formula	method	n-type barrier height [eV]
Y₂O₃(110) (bixbyite type)–Ir(001) interface	ML-r2SCAN+rVV10 with HSE06 band edges	2.71
Si-ended La₂SiO₅(010) (X1 oxyorthosilicate type)–Cu(001) interface	ML-r2SCAN+rVV10 with HSE06 band edges	2.15
Hf-ended SrHfO₃(101) (orthorhombic perovskite type)–Cr(110) interface	ML-r2SCAN+rVV10 with HSE06 band edges	2.03
SrO-ended SrTiO₃(001) (cubic perovskite type)–RuAl(110) interface	ML-r2SCAN+rVV10 with HSE06 band edges	0.70
Ga₂O₃(0001) (corundum structure)–Cu₃Au(111) interface	ML-r2SCAN+rVV10 with HSE06 band edges	1.96
V(110) on Sc2Si2O7(110) (thortveitite structure)	ML-r2SCAN+rVV10 with HSE06 band edges	1.52
Ta₂O₅(100) (B-type pentoxide type)–Ni(111) interface	ML-r2SCAN+rVV10 with HSE06 band edges	0.95
Sb(0001) on CeO2(111) (fluorite structure)	ML-r2SCAN+rVV10 with HSE06 band edges	1.01
MgTiO₃(0001) (ilmenite type)–Rh(111) interface	ML-r2SCAN+rVV10 with HSE06 band edges	2.28
HfO₂(001) (tetragonal zirconia structure)–Re(0001) interface	ML-r2SCAN+rVV10 with HSE06 band edges	2.01
LiYF₄(112) (scheelite type)–Ru(0001) interface	ML-r2SCAN+rVV10 with HSE06 band edges	4.23
LaInO₃(100) (orthorhombic perovskite type)–Au(001) interface	ML-r2SCAN+rVV10 with HSE06 band edges	2.03